Values estimated by a neural network for real and hypothetical materials:

The P_Tl–Tl_P double antisite in TlP2 [P2_1/c] (charge: 0) was studied in ML-DFT (r2SCAN), where its close anti-site pair energy equals 1.9 eV. Within ML-DFT (r2SCAN), the Mn_Si–Si_Mn double antisite in Mn4Si7 [P-4c2] (charge: 0) is found to have a close anti-site pair energy of 3.8 eV. Within ML-DFT (r2SCAN), Si and Ba on each other's sites in Ba5Ca3Si4O16 [P-1] (charge: 0) is found to have a close anti-site pair energy of 6.3 eV. Within ML-DFT (r2SCAN), the Al_Gd–Gd_Al double antisite in Gd3AlO6 [Cmc2_1] (charge: 0) is found to have a close anti-site pair energy of 2.9 eV. Within ML-DFT (r2SCAN), the Pd_Sb–Sb_Pd double antisite in PdSb [P6_3/mmc] (charge: 0) is found to have a close anti-site pair energy of 2.8 eV. Within ML-DFT (r2SCAN), the Cr_Hf–Hf_Cr double antisite in Cu2Cr3HfS8 [Pmna] (charge: 0) is found to have a close anti-site pair energy of 0.0 eV. The Cr_Co–Co_Cr double antisite in Cr10Co5S12O8 [C2/m] (charge: 0) was studied in ML-DFT (r2SCAN), where its close anti-site pair energy equals 1.1 eV. Within ML-DFT (r2SCAN), the Be_Al–Al_Be double antisite in BeAlBO4 [Pnma] (charge: 0) is found to have a close anti-site pair energy of 2.4 eV. Y and Li on each other's sites in Li3YSb2 [P-3m1] (charge: 0) was studied in ML-r2SCAN+rVV10, where its close anti-site pair energy equals 1.7 eV. The Ni_Sr–Sr_Ni double antisite in Ni7SrTi8O24 [I4mm] (charge: 0) was studied in ML-DFT (r2SCAN), where its close anti-site pair energy equals 2.9 eV. Within ML-DFT (r2SCAN), the As_Pd–Pd_As double antisite in GePd2As2 [P4/mmm] (charge: 0) is found to have a close anti-site pair energy of 1.4 eV. The W_Tl–Tl_W double antisite in Tl2W3O12 [Pbcn] (charge: 0) was studied in ML-DFT (r2SCAN), where its close anti-site pair energy equals 4.1 eV.